Machine-learning estimates for real and hypothetical materials:

Crystal; Method; Remark; Interfacial work of separation [J/m^2]
Cmcm Zr3AlN(021) grown on Fm-3m Ca(100); ML-r2SCAN+rVV10; this method failed a lab check; 1.72